Estimated by a model fitted to DFT

TiO2 (P42/mnm), P migration by the interstitial mechanism, rutile, charge +3 by ML-r2SCAN meta-GGA => migration barrier 1.38 eV
3C-SiC, Fe_i diffusion, charge state +3 by ML-r2SCAN meta-GGA => migration barrier 2.91 eV
zinc blende GaP, Mn_i diffusion, charge state +2 by ML-estimated HSE06 hybrid DFT => migration barrier 0.9 eV
BeO (P63mc), Y migration by the interstitial mechanism, wurtzite, charge +1 by estimated HSE06 hybrid DFT => migration barrier 1.27 eV
ZrO2 (P42/nmc), Ta migration by the vacancy mechanism, tetragonal, on Zr's site, paired with a vacancy of Zr, charge -3 by estimated r2SCAN meta-GGA => migration barrier 3.3 eV
diamond-cubic Ge, Cu_i diffusion, charge state 0 by ML-r2SCAN meta-GGA => migration barrier 0.11 eV
ZrN (Fm-3m), Br migration by the vacancy mechanism, rock-salt, on N's site, paired with a vacancy of N by ML-estimated r2SCAN meta-GGA => migration barrier 3.54 eV
orthorhombic Si2N2O, migration of the C_N–V_N pair, charge state 0 by surrogate r2SCAN meta-GGA => migration barrier 4.46 eV
zinc blende ZnTe, migration of the W_Zn–V_Zn pair, charge state 0 by ML-estimated HSE06 hybrid DFT => migration barrier 1.82 eV
ZrSiO4 (I41/amd), vanadium migration by the interstitial mechanism, zircon-type, charge +2 by ML-r2SCAN meta-GGA => migration barrier 0.94 eV
zinc blende InP, migration of the Cl_P–V_P pair, charge state +3 by ML-predicted r2SCAN meta-GGA => migration barrier 2.21 eV
garnet Y3Al5O12, Sc_i diffusion, charge state +3 by ML-estimated r2SCAN meta-GGA => migration barrier 1.27 eV
zinc blende ZnS, Nb_i diffusion, charge state +1 by ML-predicted r2SCAN meta-GGA => migration barrier 1.17 eV
α-quartz SiO2, Cu_i diffusion, charge state +2 by ML-estimated HSE06 hybrid DFT => migration barrier 0.13 eV
MgO (Fm-3m), Mn migration by the vacancy mechanism, rock-salt, on Mg's site, paired with a vacancy of Mg, charge -2 by ML-estimated HSE06 hybrid DFT => migration barrier 2.05 eV
LiTaO3 (R3c), Ru migration by the interstitial mechanism, rhombohedral, charge +2 by ML-predicted r2SCAN meta-GGA => migration barrier 2.61 eV